Formula, Symmetry, Method, Result
Au2ZrAl, Fm-3m, ML-r²SCAN, density 12 g/cm³
Ca3 Mn2 N4, R-3m, ML-r²SCAN, largest atomic moment 2.6 μB
Cr2 Ge1 S5, Pca2₁, ML-r2SCAN+rVV10, magnetisation 0.00 T
LaBiO2S, P21/m, ML-r2SCAN shifted to the HSE06 gap+SOC, refractive index at 589 nm 2.6